Estimated by a model fitted to DFT

ML-estimated r²SCAN+rVV10 predicts that Fm-3m Au(100) on a P63/mmc Hf(0001) substrate has a work of separation of 4.4 J/m².
ML-estimated r²SCAN+rVV10 gives Pm-3m MgAg(100) on C2/m In2Si2O7(010) (remark: this method failed a lab check: work of separation) a work of separation of 2.45 J/m².